Calculated results with some random noise added

monoclinic HfO2, complex of the Nb-on-Hf substitution and Sc substituting for Hf at nearest-neighbour separation / approximate HSE06 / thermodynamic charge transition level (-1/-2) from the valence band 4.9 eV
α-quartz SiO2 (P3221), single Al atom replacing Si with substitutional C on the Si site as its nearest neighbour / approximate HSE06 / +1/0 ionization level above the VBM 0.62 eV
α-Al2O3, Cl_O-V_Al complex / approximate HSE06 (remark: Cl_O–v_Al can rearrange into a lower defect) / 0/-1 level, VBM-referenced 1.61 eV
Hf0.5Zr0.5O2 in hafnia's polar orthorhombic form, with Hf and Zr in alternate (001) planes, nearest-neighbour configuration of La on the Zr sublattice and Ti substituting for Hf / approximate HSE06 (remark: the host may rearrange around La_Zr–Ti_Hf(+1)) / transition level for +1/0 relative to the VBM 0.52 eV
silicon, extra, interstitial N atom beside S in place of one Si atom / approximate HSE06 (remark: at or just beyond a band edge in HSE06) / 0/-1 level relative to the VBM 0.78 eV